{"compound": "BaHf0.5Ge0.5O3–strontium zirconate heterointerface, pseudomorphic on La0.5Bi0.5ScO3(001)", "method": "an ML model of a dielectric-dependent hybrid + spin-orbit coupling", "remark": "this method failed a lab check", "hole barrier from the first layer into the second [eV]": 0.18}
{"compound": "BaZr0.5Sn0.5O3–PbHf0.25Sn0.75O3 heterointerface, pseudomorphic on LaInO3(001)", "method": "an ML model of a dielectric-dependent hybrid + spin-orbit coupling", "remark": "this method failed a lab check", "hole barrier from the first layer into the second [eV]": -1.00}
{"compound": "Ca0.5Pb0.5SnO3–LaGa0.75In0.25O3 heterointerface, pseudomorphic on KNb0.25Sb0.75O3(001)", "method": "an ML model of a dielectric-dependent hybrid + spin-orbit coupling", "remark": "this method failed a lab check", "hole barrier from the first layer into the second [eV]": 0.78}
{"compound": "β-(Al0.625Ga0.375)2O3–β-InScO3 heterointerface, pseudomorphic on β-Al0.25Ga1.75O3(010)", "method": "an ML model of a dielectric-dependent hybrid + spin-orbit coupling", "remark": "this method failed a lab check", "hole barrier from the first layer into the second [eV]": -0.33}
{"compound": "SrHf0.25Ti0.75O3–yttrium scandate heterointerface, pseudomorphic on K0.5Ag0.5NbO3(001)", "method": "an ML model of a dielectric-dependent hybrid + spin-orbit coupling", "remark": "this method failed a lab check", "hole barrier from the first layer into the second [eV]": 0.06}
{"compound": "β-AlGaO3–β-Ga2O3 heterointerface, pseudomorphic on β-In0.25Ga1.75O3(001)", "method": "an ML model of a dielectric-dependent hybrid + spin-orbit coupling", "remark": "this method failed a lab check", "hole barrier from the first layer into the second [eV]": -0.09}
{"compound": "La0.5Y0.5ScO3–bismuth scandate heterointerface, pseudomorphic on SrZrO3(001)", "method": "an ML model of a dielectric-dependent hybrid + spin-orbit coupling", "remark": "this method failed a lab check", "hole barrier from the first layer into the second [eV]": -0.78}
{"compound": "β-(In0.125Ga0.875)2O3–β-(Al0.375Ga0.625)2O3 heterointerface, pseudomorphic on β-AlIn0.5Ga0.5O3(−201)", "method": "an ML model of a dielectric-dependent hybrid + spin-orbit coupling", "remark": "this method failed a lab check", "hole barrier from the first layer into the second [eV]": 0.16}
{"compound": "β-Al1.5Ga0.5O3/β-Al0.75In0.25GaO3 on β-Ga2O3(010)", "method": "an ML model of a dielectric-dependent hybrid + spin-orbit coupling", "remark": "this method failed a lab check", "hole barrier from the first layer into the second [eV]": -0.14}
{"compound": "β-Ga2O3/β-Al0.25In0.5Ga1.25O3 on β-Bi2O3(010)", "method": "an ML model of a dielectric-dependent hybrid + spin-orbit coupling", "remark": "this method failed a lab check", "hole barrier from the first layer into the second [eV]": -0.06}
{"compound": "sodium niobate–LaAl0.5Sc0.5O3 heterointerface, pseudomorphic on SrTiO3(001)", "method": "an ML model of a dielectric-dependent hybrid + spin-orbit coupling", "remark": "this method failed a lab check", "hole barrier from the first layer into the second [eV]": -0.01}
{"compound": "potassium tantalate–Sr0.5Pb0.5HfO3 heterointerface, pseudomorphic on CaZr0.75Hf0.25O3(001)", "method": "an ML model of a dielectric-dependent hybrid + spin-orbit coupling", "remark": "this method failed a lab check", "hole barrier from the first layer into the second [eV]": -0.95}
{"compound": "K0.5Na0.5Ta0.5Sb0.5O3/AgTa0.25Sb0.75O3 on Ba0.5Sr0.5HfO3(001)", "method": "an ML model of a dielectric-dependent hybrid + spin-orbit coupling", "remark": "this method failed a lab check", "hole barrier from the first layer into the second [eV]": -0.74}
{"compound": "β-Al0.25In0.5Ga1.25O3–β-(In0.25Ga0.75)2O3 heterointerface, pseudomorphic on β-Ga2O3(−201)", "method": "an ML model of a dielectric-dependent hybrid + spin-orbit coupling", "remark": "this method failed a lab check", "hole barrier from the first layer into the second [eV]": 0.04}
{"compound": "silver niobate–Sr0.5Ca0.5SnO3 heterointerface, pseudomorphic on SrSnO3(001)", "method": "an ML model of a dielectric-dependent hybrid + spin-orbit coupling", "remark": "this method failed a lab check", "hole barrier from the first layer into the second [eV]": 1.42}
{"compound": "β-Al0.25Ga1.75O3/β-In0.5Ga1.5O3 on β-Al0.25Ga1.75O3(−201)", "method": "an ML model of a dielectric-dependent hybrid + spin-orbit coupling", "remark": "this method failed a lab check", "hole barrier from the first layer into the second [eV]": -0.34}